Surrogate-model predictions

Compound, System, Method, "Complex binding energy, C_Al(-1) + N_Al(-3) → C_Al–N_Al(-4) [eV]"
wurtzite AlN, C on Al's site next to N on Al's site, ML-estimated HSE06, 2.19